TiSi in contact with 3C-SiC(110) by ML-r2SCAN with HSE06 band edges (remark: this method failed a lab check) → n-type Schottky barrier height 0.41 eV
K2NpSnSe4 (potassium neptunium tin selenide) [#10], arsenic substituting for selenium (As_Se), growth conditions giving the lowest defect formation energy by ML-r2SCAN with HSE06 band edges (remark: further charges may be stable) → defect formation energy with E_F halfway between the VBM and CBM 0.64 eV
GdSi2 in contact with Ga2AsP(001) by ML-r²SCAN → interfacial energy -0.40 J m-2
F-43m ScNiSb(110) on a Fm-3m SrO(100) substrate by ML-r2SCAN+rVV10 (remark: this method failed a lab check) → ideal work of separation 0.94 J m-2
In0.14Si0.48As0.38 glass by ML-r2SCAN+rVV10 (remark: a learned potential made the glass) → elastic modulus (E) 65 GPa
Ba9Ta2Nb4O24 (barium tantalum niobium oxide) [#166] by ML-r²SCAN → ion-clamped dielectric constant (r²SCAN) 4.43
Mg8(OH)14Te·H2O [#1] by ML-r2SCAN+rVV10 → rigidity modulus 18.3 GPa
Ba5La9Ru3N10 (barium lanthanum ruthenium nitride) [#148], (0001) surface by ML-RPBE → RPBE adsorption energy of C 3.10 eV
CuCsPS4 [#140] by ML-r2SCAN+rVV10 → bulk elastic modulus 17.4 GPa
PdGeSe3 [P4212] by ML-rev-vdW-DF2 → predicted bandgap 0.54 eV
Sr2SbIrO6 [#14], (0 1 1) surface, from the bulk band edges by ML-HSE → valence band maximum below the vacuum level 4.14 eV
Os3Zr on amorphous ZrO2 by ML-r²SCAN (remark: a learned potential made the glass; this method failed a lab check) → effective workfunction Φ_eff 4.09 eV
PbAl6Mn4I6Cl22 [#55] by ML-r2SCAN+U+rVV10 → hole effective mass 8.8 m0
RbGa6Ge [R-3m], (01-18) surface by ML-RPBE → RPBE adsorption energy of H -0.13 eV
NbNiSi2 (niobium nickel silicide) [#62] by ML-r²SCAN → plasma frequency ω_p 2.79 eV
monolayer GaSe on a CoSi2(110) electrode by ML-r2SCAN+rVV10 with HSE06 band edges (remark: this method failed a lab check) → n-type Schottky barrier height 0.96 eV